Compound	Symmetry	Case	Method	Remark	Result
Ba₄MgN₆Si₂	Fddd, orthorhombic	barium-site dysprosium (Dy_{Ba})	ML-r2SCAN with HSE06 band edges	further charges may be stable; 4f levels left out	transition level above valence band (+1/0) 2.52 eV
Cd₀.₈₇₅Hg₀.₁₂₅Te/CdTe, pseudomorphic on CdTe(110)	-	-	ML-HSE06 with spin–orbit coupling	this method failed a lab check	hole barrier from the first layer into the second 0.07 eV
Al₀.₃₇₅In₀.₆₂₅P/Al₀.₇₅In₀.₂₅As, pseudomorphic on In₀.₁₂₅Al₀.₈₇₅Sb(001)	-	-	ML-HSE06 with spin–orbit coupling	this method failed a lab check	hole barrier from the first layer into the second -0.15 eV
CInRuY₂	P4/mmm, tetragonal	-	ML-DFT-r2SCAN	-	shear modulus 57 GPa
amorphous Cr₀.₁₆N₀.₈₄ (2.223 g/cm3)	-	-	ML-r2SCAN+rVV10	a learned potential made the glass	formation energy 0.05 eV/atom
Ac₄B₆Mo₅O₃₀	P-42m, tetragonal	calculated at 300 K	ML-r2SCAN+U	-	isotopically pure lattice thermal conductivity 1.65 W/(m K)
ThIn3	I-4m2	(100) surface	ML-DFT-r2SCAN	-	work function 3.81 eV
Mg5CaO6	C2/m	N on O's site	ML-DFT-HSE06	further charges may be stable	transition level above valence band (0/-1) 2.39 eV
Al₂B₆GePd₂	Cmmm, orthorhombic	(112) surface	ML-DFT-PBEsol	-	surface energy 1.19 J/m2
Ag₂AsAuS₄	Pc, monoclinic	-	ML-r2SCAN+rVV10	-	formation energy -0.06 eV/atom
NH4Tl3Ge4Cl12	P1	-	ML-r2SCAN+rVV10	-	shear modulus 5.3 GPa
amorphous SiO2/HfO2 with an oxide layer of 75% Mo and 25% Al	-	-	ML-DFT-r2SCAN	a learned potential made the glass; this method failed a lab check; the HfO2 is largely crystalline	threshold shift -0.076 V